Surrogate-model predictions

At the ML-estimated HSE06 level, the (Al_Zr + Lu_Hf) complex in monoclinic ordered Hf₀.₅Zr₀.₅O₂ (Pc, no. 7) (atomically ordered alloy) (remark: shallow levels aren't counted) shows a charge-state transition level (+/0) referenced to the VBM of 0.54 eV.
At the ML-estimated HSE06 level, the (Fe_Al + P_N) complex in wurtzite aluminum nitride (P6₃mc, no. 186) (remark: shallow levels aren't counted) shows a charge-state transition level (+/0) referenced to the VBM of 1.52 eV.
According to ML-HSE06, Be on Hf's site next to Ga on Hf's site in HfSiO4 (I41/amd) (remark: shallow levels aren't counted) has a charge-state transition level (-/2-) referenced to the VBM of 1.79 eV.
At the surrogate HSE06 level, the (B_Hf + Ti_Hf) complex in m-hafnia (remark: shallow levels aren't counted) shows a charge-state transition level (3-/4-) referenced to the VBM of 5.67 eV.
At the estimated HSE06 level, the (Sn_Si + Feᵢ) complex in diamond cubic silicon (Fd3̄m, no. 227) (remark: shallow levels aren't counted) shows a charge-state transition level (+/0) referenced to the VBM of 0.79 eV.
At the ML-predicted HSE06 level, the (Pt_Ge + Hᵢ) complex in germanium-I (remark: shallow levels aren't counted) shows a charge-state transition level (0/-) referenced to the VBM of 0.28 eV.
According to estimated HSE06, the (C_Zr + W_Zr) complex in baddeleyite (zirconium dioxide) (remark: shallow levels aren't counted) has a charge-state transition level (+/0) referenced to the VBM of 3.67 eV.
According to estimated HSE06, interstitial Be next to interstitial Mn in anatase TiO2 (I41/amd) (remark: shallow levels aren't counted) has a charge-state transition level (4+/3+) referenced to the VBM of 2.52 eV.
According to surrogate HSE06, the (C_O + Cᵢ) complex in quartz (silica) (P3₂21, no. 154) (remark: shallow levels aren't counted) has a charge-state transition level (-/2-) referenced to the VBM of 6.99 eV.
According to surrogate HSE06, the (Si_As + Nᵢ) complex in B3 aluminum arsenide (remark: shallow levels aren't counted) has a charge-state transition level (-/2-) referenced to the VBM of 1.54 eV.
At the ML-estimated HSE06 level, the (Hf_Al + I_O) complex in alpha-aluminum oxide (R3̄c, no. 167) (remark: shallow levels aren't counted) shows a charge-state transition level (-/2-) referenced to the VBM of 7.58 eV.
At the ML-HSE06 level, the (Cᵢ + Crᵢ) complex in diamond (carbon) (remark: shallow levels aren't counted) shows a charge-state transition level (2+/+) referenced to the VBM of 0.77 eV.